Estimates, from a fitted model

Columns: ML-estimated Debye temperature θ_D [kelvin]; ML-estimated total thermal conductivity [W/m·K]; ML-estimated highest phonon frequency [cm⁻¹]; ML-estimated T_m [K]; ML-estimated enthalpy of formation [eV/atom]
CaAs2Ga2 (I4/mmm) is 307 4.5 278 1394 -0.74
LaCuSnSe3 is 217 0.74 197 1200 -1.1
Li3Cu0.2Si4Pd3.8 is 349 25 484 1177 -0.58
LaFeAl4Si2 is 463 12 430 1470 -0.47
TaCoPdFW is 261 8 371 1610 -0.76
CeOs4Si12 is 485 6.6 482 1910 -0.46
Co0.75Li0.25YSi2 (Pnma) is 471 9 461 1631 -0.73
VCuSe2 is 236 1.8 297 1311 -0.65
Ca2Ag2Sn is 227 28 190 1149 -0.47
Ti3B0.5Ga0.5CN is 715 19 756 2468 -1.2
CaGe2Pt2 is 195 20 240 1457 -0.79
YPtSn is 264 18 202 1971 -1.1
Lu2InRu2 is 235 17 249 1627 -0.50
Mn0.83Pd0.708As0.99Ni0.472 is 237 6.1 266 1100 -0.38
Ba3AsO5 is 301 1.5 783 1825 -2.7
Y2Ir2S7 (Fd-3m) is 314 4.7 387 1742 -1.3